Calculated results with some random noise added

rhombohedral LaAlO3, Mg on Al's site next to interstitial H by approximate HSE06 -> binding energy (Fermi level at the valence band's top) -0.17 eV
α-Al2O3 in R-3c, Zn in place of one Al atom beside Y at an Al site by approximate HSE06 -> 0/-1 thermodynamic level below the CBM 7.4 eV
tetragonal GeO2, Ga_Ge-Sb_Ge pair by approximate HSE06 -> pair binding energy (Ga_Ge(-1) + Sb_Ge(+1) → Ga_Ge–Sb_Ge(0)) 0.58 eV
cubic Y2O3 in Ia-3, 1NN complex of substitutional Si on the Y site with the O_i defect by approximate HSE06 -> binding energy (positive if they attract) (Si_Y(+1) + O_i(-2) → Si_Y–O_i(-1)) 1.31 eV
2H-WSe2, O atom occupying a Se site beside Cl at a Se site by approximate HSE06 -> binding energy at E_F = mid-gap 0.17 eV
α-quartz SiO2, S at a site normally held by O next to the P_Si substitutional defect by approximate HSE06 -> +2/+1 charge-state transition energy above the VBM 0.35 eV
monoclinic HfO2, extra, interstitial Cu atom beside Zr replacing a Hf atom by approximate HSE06 -> defect-pair binding energy for Zr_Hf(0) + Cu_i(+3) → Zr_Hf–Cu_i(+3) 0.15 eV
SiC, Mo atom at an interstitial site with charge 0, 3C by approximate r2SCAN -> rate-limiting migration barrier (in all three dimensions) 2.46 eV
TiC in Fm-3m, Sn_Ti–V_Ti pair, rock-salt by approximate r2SCAN (remark: The search reached its limit of time before it had tried every likely hop, so a lower path is likelier than usual; In r2SCAN the search met a form with two or more host atoms on other elements' sites, 4.6 eV under the path's top; The C atoms round a vacancy of Ti can bond to each other in many ways, of which a search meets only some) -> migration energy (in all three dimensions) 5.41 eV
HfZrO4, Fe_int carrying total charge 0, ordered ferroelectric, unpaired electrons: 2 by approximate r2SCAN -> rate-limiting migration barrier (along [1 0 0]) 2.4 eV
baddeleyite (ZrO2), Hf-on-Zr substitution in the first coordination shell of Al substituting for Zr by approximate HSE06 (remark: the host may rearrange around Al_Zr–Hf_Zr(+1)) -> (+1/0) level measured from the valence band maximum 0.36 eV
anatase (TiO2), substitutional Nb on the Ti site and the F-on-O substitution on neighbouring sites by approximate HSE06 -> complex binding energy with E_F at the host's own trapped hole's level 0.03 eV
β-Ga2O3 in C2/m, Ge_Ga substitutional defect adjacent to an empty Ga lattice site by approximate HSE06 -> CBM-referenced depth of ε(0/-2) 2.56 eV
zinc-blende GaAs in F-43m, complex of a C atom occupying an As site and a vacant Ga site by approximate HSE06 (remark: C_As–v_Ga can rearrange into a lower defect; v_Ga can rearrange into a lower defect) -> association energy for C_As(-1) + v_Ga(-2) → C_As–v_Ga(-3) -0.35 eV
YF3, Br_i carrying total charge -1, orthorhombic by approximate r2SCAN -> migration barrier (within the (1 0 0) plane) 0.47 eV
wurtzite AlN, diffusing Ni interstitials in the 0 charge state by approximate r2SCAN -> hopping barrier for long-range diffusion (within the (0 0 1) plane) 1.36 eV
AlAs in F-43m, Ag migration by the interstitial mechanism, zinc-blende, charge +1 by approximate r2SCAN -> migration enthalpy (in all three dimensions) 0.7 eV
c-In2O3, N on O's site by approximate HSE06 -> transition level for 0/-1 relative to the VBM 1.84 eV
HfSiO4 in I41/amd, interstitial C diffusion, zircon-type, charge -2 by approximate r2SCAN -> hopping barrier for long-range diffusion (along [1 0 0]) 0.91 eV
germanium, Sb on Ge's site next to Si on Ge's site by approximate HSE06 -> binding energy (positive if they attract) (between neutral defects) -0.74 eV
wurtzite GaN, F interstitial with a single Mg atom replacing Ga as its nearest neighbour by approximate HSE06 (remark: Mg_Ga–F_i can rearrange into a lower defect; F_i can rearrange into a lower defect) -> binding energy of the neutral pair 1.95 eV
Co in P63/mmc, He in interstitial configuration, hcp by approximate r2SCAN -> migration enthalpy (in all three dimensions) 0.45 eV
diamond cubic Si, nearest-neighbour configuration of Se at a site normally held by Si and Se occupying one Si site by approximate HSE06 -> thermodynamic +2/+1 level above the valence band 0.49 eV
rock-salt MgO, B on Mg's site next to Li on Mg's site by approximate HSE06 (remark: at or just beyond a band edge in HSE06) -> E(-1/-2) − E_VBM 6.74 eV
tetragonal SrTiO3, vacancy on the O site beside Sc at a Ti site by approximate HSE06 (remark: sensitive to the host's soft mode; the perfect host can distort, which the reference lacks) -> binding energy (positive if they attract) (Sc_Ti(-1) + v_O(+2) → Sc_Ti–v_O(+1)) -0.49 eV
cubic diamond (C), H_i interstitial beside Mg in place of one C atom by approximate HSE06 -> ε(+1/0) measured down from the conduction band edge 4.07 eV
bulk hexagonal BN, Mg on B's site next to a vacancy of B by approximate HSE06 (remark: Mg_B–v_B(-3) may not be converged; Mg_B–v_B can rearrange into a lower defect; v_B can rearrange into a lower defect) -> fixed-charge binding energy (q = -3) 0.86 eV
cubic Sc2O3 in Ia-3, Mg on Sc's site next to a vacancy of Sc by approximate HSE06 (remark: Mg_Sc–v_Sc(-4) may not be converged) -> transition level above valence band (-1/-4) 2.1 eV
zinc-blende InP, interstitial Cr atom with charge +1, unpaired electrons: 5 by approximate r2SCAN -> energy barrier for diffusion (excluding formation) (in all three dimensions) 0.55 eV
hexagonal La2O3 in P-3m1, F on O's site next to a vacancy of La by approximate HSE06 (remark: the host may rearrange around F_O–v_La(+1); F_O–v_La can rearrange into a lower defect; the host may rearrange around v_La(0)) -> pair binding energy at total charge +1 0 eV
β-Si3N4, Br on interstitial sites with charge +1 by approximate HSE06 -> activation energy for migration (along [0 0 1]) 0.49 eV
SiGe, ordered as zinc blende (the real alloy is random), diffusing Zn interstitials [+2] by approximate r2SCAN -> migration energy (in all three dimensions) 0.37 eV